Estimates for ideal, clean interfaces

- P4/mmm MnPd(001) on Pm-3m PrHg(111): surrogate r2SCAN+rVV10 work of separation W_sep 2.74 J/m2
- Pm-3m BaZrO3(100) on Fm-3m CaS(100): surrogate r2SCAN+rVV10 work of separation W_sep 1.48 J/m2
- rock-salt GdSb(100) deposited on orthorhombic AlGaN₂(010) [wurtzite (10-10)]: surrogate r2SCAN+rVV10 (remark: this method failed a lab check: work of separation) work of separation W_sep 1.52 J/m2
- R-3m CdCN2(01-12) on Fm-3m KBr(110): surrogate r2SCAN+rVV10 work of separation W_sep 0.36 J/m2
- orthorhombic ZnSiN₂(010) deposited on cubic BaS(100): surrogate r2SCAN+rVV10 work of separation W_sep 0.79 J/m2
- orthorhombic Ir₂Si(100) deposited on sulvanite-type Cu₃VSe₄(100): surrogate r2SCAN+rVV10 (remark: this method failed a lab check: work of separation) work of separation W_sep 2.01 J/m2
- tetragonal TaTe₄(100) deposited on cubic InSb(110): surrogate r2SCAN+rVV10 (remark: this method failed a lab check: work of separation) work of separation W_sep 0.39 J/m2
- trigonal Ti₆O(0001) deposited on cubic GaP(111)A: surrogate r2SCAN+rVV10 (remark: this method failed a lab check: work of separation) work of separation W_sep 3.01 J/m2
- face-centered cubic Ni(100) deposited on cubic ZrC(100): surrogate r2SCAN+rVV10 work of separation W_sep 3.11 J/m2
- F-43m LiZnP(110) on I-42d CuGaSe2(101): surrogate r2SCAN+rVV10 work of separation W_sep 0.66 J/m2
- rhombohedral CaPtF₆(01-12) deposited on cubic ZnGa₂O₄(111): surrogate r2SCAN+rVV10 work of separation W_sep 0.93 J/m2
- F-43m TiCoSb(110) on Pnnm InS(100): surrogate r2SCAN+rVV10 work of separation W_sep 1.74 J/m2
- Nb(110)/SrF₂(111) (fluorite structure) interface: surrogate r2SCAN+rVV10 (remark: this method failed a lab check: a work of adhesion's change between two substrates) work of separation W_sep 0.59 J/m2
- hexagonal WB₂(10-12) deposited on hexagonal NbN(10-11): surrogate r2SCAN+rVV10 work of separation W_sep 4.45 J/m2
- I41md TaAs(001) on Fm-3m Co2MnGa(110): surrogate r2SCAN+rVV10 work of separation W_sep 4.72 J/m2
- Cu3Au(111) on ZrN(001) (rock salt structure): surrogate r2SCAN+rVV10 (remark: this method has passed no lab check, and failed one on pairs that react) work of separation W_sep 2.3 J/m2